GdYH2O2 (space group I-42d); ML-r²SCAN; heat of formation -2.46 eV/atom
Mn2SnS4 (space group Fd-3m), (111)-oriented surface; ML-r2SCAN+rVV10; surface energy per unit area 0.58 J m⁻²
junction between NaTaO3 and Pb0.5Sr0.5TiO3, pseudomorphic on SrHfO3(001); an ML model of a dielectric-dependent hybrid + SOC (remark: this method failed a lab check); conduction band discontinuity ΔEc (positive if higher in the second layer) -0.39 eV
Ca2ZnPd3F18 (space group P21/m); ML-r²SCAN (remark: without LO-TO splitting); maximum zone-center phonon frequency (no LO-TO splitting) 652 1/cm
Fe4Te6As6S7 (space group C2); ML-r2SCAN+rVV10; effective mass of electrons 1.89 m₀
NaCrF6 (space group Pnma); ML-r2SCAN+rVV10 and HSE06; εs 5.30
RbMn6Ge2 (space group P4/mmm); ML-r²SCAN; predicted electronic band gap 0.00 eV
bcc Cs(100)/cubic GaN(100) Schottky contact; ML-r2SCAN+rVV10 with HSE06 band edges (remark: this method failed a lab check); Schottky barrier Φn 0.76 eV
PtSi on c-BN(001); ML-r2SCAN with HSE06 band edges (remark: this method failed a lab check); Schottky barrier Φn 3.06 eV
ScSbSe3 (space group P21/m), hydrogen interstitial defect, optimal growth conditions for forming the defect; ML-r2SCAN+rVV10 with HSE06 band edges (remark: further charges may be stable); defect formation energy at mid-gap 1.48 eV
BaDyAgTe3 (space group Cmcm); ML-r2SCAN and r2SCAN+rVV10; εs 15.8
Mg2AlSn4 (space group I4/mmm), (301)-oriented surface; ML-r²SCAN; surface energy per unit area 0.45 J m⁻²